Estimates, from a fitted model

For each compound: ML-estimated smallest direct gap [eV]; ML-estimated bulk modulus [gigapascals]; ML-estimated highest Raman-active frequency [cm⁻¹]; ML-estimated Debye temperature [kelvin]
BaZrAg4Ti2O9 = 3.0, 109, 741, 318
Cs2RbBiBr5.13I0.87 = 3.3, 12.4, 167, 115
Dy1.96Fe0.04O3 = 4.7, 152, 612, 392
AgSb(AsSe3)2 = 1.2, 29.8, 268, 172
Cu$_{3}$O$_{2}$Cl$_{2}$ = 1.9, 49.1, 660, 259
Ca5La5S13 = 3.0, 60, 335, 295
SbO0.68Se0.32I = 1.9, 22.7, 532, 146
MoS$_{4}$Ti = 0.65, 57, 421, 321